Estimated by a model fitted to DFT

| Compound | Symmetry | System | Method | Remark | Transition level below conduction band (0/-1) [eV] |
|---|---|---|---|---|---|
| diamond cubic Si | Fd-3m | K on Si's site next to interstitial Si | ML-estimated HSE | shallow levels aren't counted | 0.17 |